Values estimated by a neural network for known or invented materials (not first-principles results)

ML-r²SCAN+U+rVV10 run on Tl2NaVCl6 (Fm-3m), at 300 K finished: phononic thermal diffusivity = 0.36 mm²/s
ML-DFT-r2SCAN run on YZr2Ge2 (P4/mbm) finished: reflectance (λ = 633 nm) = 49 %